# Output of a DFT surrogate for real and hypothetical materials (not first-principles results)

[ML-DFT-r2SCAN] Pb3Zr2TiO9 (Cm): hole mass = 0.7 m₀
[ML-DFT-r2SCAN] BaAlBO4 (Cm, monoclinic): static dielectric constant = 10